crystal & method & remark & electron barrier [eV] \\
\hline
hexagonal ScB$_{2}$ (10-11)/trigonal BaMg$_{2}$P$_{2}$ (0001), coincidence cell 2 & ML-r2SCAN+rVV10 with HSE06 band edges & this method failed a lab check & 0.12 \\
P63/mmc ZrNi3(10-10) on I4/mmm Sr2ZnN2(001) & ML-r2SCAN+rVV10 with HSE06 band edges & this method failed a lab check & 0.44 \\
cubic NdSe (100)/rock-salt NiO (100) & ML-r2SCAN+rVV10 with HSE06 band edges & this method failed a lab check; 4f levels left out & 2.15 \\
Fm-3m Ag(111) on I4/mmm Ca4P2O(001) & ML-r2SCAN+rVV10 with HSE06 band edges & this method failed a lab check & 0.57 \\
hexagonal Ti (10-10)/cubic Y$_{2}$O$_{3}$ (110) & ML-r2SCAN+rVV10 with HSE06 band edges & this method failed a lab check & 1.02 \\
rhombohedral MoB$_{2}$ (01-12)/orthorhombic Zn$_{2}$SiO$_{4}$ (001) [spinel (100)] & ML-r2SCAN+rVV10 with HSE06 band edges & this method failed a lab check & 1.31 \\
cubic TmMg (110)/rhombohedral Ba$_{2}$BiSbO$_{6}$ (10-14), coincidence cell 2 & ML-r2SCAN+rVV10 with HSE06 band edges & this method failed a lab check; 4f levels left out & 0.46 \\
hexagonal WN (10-10)/orthorhombic MgB$_{7}$ (001) & ML-r2SCAN+rVV10 with HSE06 band edges & this method failed a lab check & 0.77 \\
Cmcm CrB(010) on R-3m MgCN2(01-12) & ML-r2SCAN+rVV10 with HSE06 band edges & this method failed a lab check & 1.87 \\
CsCl-type TmTl (100)/tetragonal ZnGeAs$_{2}$ (110) & ML-r2SCAN+rVV10 with HSE06 band edges & this method failed a lab check; 4f levels left out & 0.52 \\
cubic YPt$_{3}$ (110)/cubic SrO (100) & ML-r2SCAN+rVV10 with HSE06 band edges & this method failed a lab check & 1.78 \\
Fm-3m VN(100) on P63mc GaN(10-10) & ML-r2SCAN+rVV10 with HSE06 band edges & this method failed a lab check & 1.13 \\
R32 Ni3Se2(10-11) on F-43m BN(110) & ML-r2SCAN+rVV10 with HSE06 band edges & this method failed a lab check & 2.49 \\
Im-3m Cr(110) on C2/c GdNbO4(010) & ML-r2SCAN+rVV10 with HSE06 band edges & this method failed a lab check; 4f levels left out & 0.84 \\
AlB2-type ThNi$_{2}$ (0001)/cubic CdS (100) & ML-r2SCAN+rVV10 with HSE06 band edges & this method failed a lab check & 0.44 \\
cubic YMg (110)/tetragonal AgGaSe$_{2}$ (101) & ML-r2SCAN+rVV10 with HSE06 band edges & this method failed a lab check & 0.03 \\
Pbam Y4C5(010) on Fm-3m LaN(100) & ML-r2SCAN+rVV10 with HSE06 band edges & this method failed a lab check & -0.44 \\
orthorhombic Ti$_{9}$Se$_{2}$ (010)/SiO$_{2}$ (100) [I-42d] & ML-r2SCAN+rVV10 with HSE06 band edges & this method failed a lab check & 2.53 \\
Fm-3m LaTe(100) on P63mc PbI2(0001) [4H polytype] & ML-r2SCAN+rVV10 with HSE06 band edges & this method failed a lab check & -0.52 \\
fluorite-type NiSi$_{2}$ (111)/monoclinic Nb$_{2}$O$_{5}$ (100) & ML-r2SCAN+rVV10 with HSE06 band edges & this method failed a lab check & 0.22 \\
tetragonal ZrSiS (001)/cubic PbS (100) & ML-r2SCAN+rVV10 with HSE06 band edges & this method failed a lab check & 0.39 \\
cubic TiW (100) [bcc (100)]/rock-salt SrPo (100) & ML-r2SCAN+rVV10 with HSE06 band edges & this method failed a lab check & 0.21 \\
P63/mmc NiAs(10-10) on Fm-3m CaF2(111) & ML-r2SCAN+rVV10 with HSE06 band edges & this method failed a lab check & 4.61 \\
cubic VN (100)/rhombohedral B (10-11) & ML-r2SCAN+rVV10 with HSE06 band edges & this method failed a lab check & 1.75 \\